Estimates, from a fitted model

Does anyone have the ML-estimated high-frequency dielectric constant of TePb$_{0.64}$Si$_{0.36}$ handy?
It's 18.

-- ML-estimated high-frequency dielectric constant of VAgSO$_{5}$ is 3.9

One useful number: NdO$_{2}$ has an ML-estimated dielectric constant ε_∞ of 3.7.

At 300 K, Co2S3 [R-3c] has an ML-estimated high-frequency relative permittivity of 16.4.